Estimates for ideal, clean interfaces

Task: estimate the estimated r2SCAN+rVV10 result for the hexagonal Pd2Si(0001)/rhombohedral PdCoO2(0001) interface.
Answer: separation work 4.2 J/m2

Q: What does estimated r2SCAN+rVV10 give for the monoclinic NbTe2(10-1)/cubic HfN(100) interface?
A: The separation work is 1.05 J/m2.

Q: What does estimated r2SCAN+rVV10 give for La(111) on B-ended VB2(0001) (aluminium diboride structure) (remark: this method has passed no lab check, and failed one on pairs that react)?
A: The ideal work of separation (W_sep) is 4.12 J/m2.

Task: estimate the estimated r2SCAN+rVV10 result for the cubic NiAl(111)/cubic InP(111)A interface (remark: this method failed a lab check: work of separation).
Answer: separation work 2.51 J/m2

Task: estimate the estimated r2SCAN+rVV10 result for the rhombohedral MoB2(01-12)/monoclinic Pt6Si5(001) interface.
Answer: separation work 3.46 J/m2

Q: What does estimated r2SCAN+rVV10 give for the hexagonal Tc(10-10)/cubic TiN(100) interface?
A: The separation work is 2.74 J/m2.

Q: What does estimated r2SCAN+rVV10 give for the tetragonal SrGa4(101)/zircon-type NbBO4(100) interface (remark: this method failed a lab check: work of separation)?
A: The separation work is 1.1 J/m2.

Task: estimate the estimated r2SCAN+rVV10 result for the fcc Pd(111)/C15 YNi2(100) interface.
Answer: separation work 3.93 J/m2

Q: What does estimated r2SCAN+rVV10 give for the tetragonal YSi2(001)/tetragonal FeGa3(001) interface (remark: this method failed a lab check: work of separation)?
A: The separation work is 2.16 J/m2.

Q: What does estimated r2SCAN+rVV10 give for the L12 VRh3(110)/fcc Rh(111) interface?
A: The separation work is 4.87 J/m2.

Q: What does estimated r2SCAN+rVV10 give for the cubic K2PdCl6(110)/cubic RbCl(100) interface?
A: The separation work is 0.17 J/m2.

Task: estimate the estimated r2SCAN+rVV10 result for Pm-3m TbZn(111) on Pm-3m YbPd(110).
Answer: separation work 2.17 J/m2

Q: What does estimated r2SCAN+rVV10 give for C2/m Nb2Se(100) on Pnma Cr3C(010)?
A: The separation work is 3.52 J/m2.

Task: estimate the estimated r2SCAN+rVV10 result for P6422 TaSi2(10-10) on F-43m Li2AgSb(110) (remark: this method failed a lab check: work of separation).
Answer: separation work 1.91 J/m2

Task: estimate the estimated r2SCAN+rVV10 result for the monoclinic Ir4Si5(001)/orthorhombic Y4C5(100) interface.
Answer: separation work 2.63 J/m2

Task: estimate the estimated r2SCAN+rVV10 result for the L12 CuAu3(100)/β-Mo2N(101) interface.
Answer: separation work 4.01 J/m2

Task: estimate the estimated r2SCAN+rVV10 result for the tetragonal CdZnTe2(100) [zincblende (110)]/cubic PbTiO3(110) interface.
Answer: separation work 0.56 J/m2

Task: estimate the estimated r2SCAN+rVV10 result for the trigonal Co2AlSi2(11-20)/tetragonal PdS(110) interface (remark: this method failed a lab check: work of separation).
Answer: separation work 1.65 J/m2

Task: estimate the estimated r2SCAN+rVV10 result for R-3m PdCoO2(0001) on F-43m GaP(111)A (remark: this method failed a lab check: work of separation).
Answer: separation work 3.27 J/m2

Task: estimate the estimated r2SCAN+rVV10 result for the tetragonal FePt(001)/orthorhombic ScAlN2(110) [wurtzite (10-10)] interface (remark: this method failed a lab check: work of separation).
Answer: separation work 2.5 J/m2

Task: estimate the estimated r2SCAN+rVV10 result for the cubic HfC(100)/orthorhombic Nb5B6(010) interface.
Answer: separation work 5.53 J/m2

Q: What does estimated r2SCAN+rVV10 give for the rhombohedral Ni3Se2(01-12)/hexagonal Tc(0001) interface?
A: The separation work is 2.85 J/m2.

Task: estimate the estimated r2SCAN+rVV10 result for the cubic LaZn(110)/trigonal CaI2(0001) interface (remark: this method failed a lab check: work of separation).
Answer: separation work 0.31 J/m2

Q: What does estimated r2SCAN+rVV10 give for the tetragonal Ti5Te4(110)/cubic TiC(100) interface?
A: The separation work is 0.88 J/m2.